Surrogate-model predictions

According to ML-HSE, interstitial Mg (Mg_i) diffusion in HfO2 (space group P2_1/c) (monoclinic, neutral) has a migration barrier of 2.36 eV.

According to surrogate HSE, interstitial Ni (Ni_i) diffusion in Al2O3 (space group R-3c) (corundum, +1 charge state) has a migration barrier of 2.03 eV.

According to ML-r²SCAN, interstitial Be (Be_i) diffusion in Sc2O3 (space group Ia-3) (bixbyite, +2 charge state) has a migration barrier of 1.87 eV.

According to ML-predicted r²SCAN, Si migration by the interstitial mechanism in LaAlO3 (space group R-3c) (rhombohedral, charge 0) has a migration barrier of 1.27 eV.

At the ML-r²SCAN level, interstitial Ti (Ti_i) diffusion in ZnS (space group F-43m) (zinc-blende, +2 charge state) shows a migration barrier of 1.12 eV.

According to surrogate r²SCAN, interstitial Ge (Ge_i) diffusion in GaSb (space group F-43m) (zinc-blende, -2 charge state) has a migration barrier of 0.85 eV.

At the ML-predicted r²SCAN level, interstitial Ge (Ge_i) diffusion in BAs (space group F-43m) (zinc-blende, +2 charge state) shows a migration barrier of 2 eV.

At the ML-r²SCAN level, interstitial As (As_i) diffusion in SnO2 (space group P4_2/mnm) (rutile, -1 charge state) shows a migration barrier of 0.93 eV.

According to ML-estimated HSE, As migration by the vacancy mechanism in GaP (space group F-43m) (zinc-blende, on Ga's site, paired with a vacancy of Ga, charge -1) has a migration barrier of 2.62 eV.

According to ML-predicted r²SCAN, interstitial Cd (Cd_i) diffusion in GaN (space group P6_3mc) (wurtzite, +2 charge state) has a migration barrier of 0.78 eV.

According to ML-estimated r²SCAN, N migration by the interstitial mechanism in SiC (space group P63mc) (4H, charge +1) has a migration barrier of 2.48 eV.

According to ML-HSE, Mn migration by the interstitial mechanism in MgO (space group Fm-3m) (rock-salt, charge +1) has a migration barrier of 0.39 eV.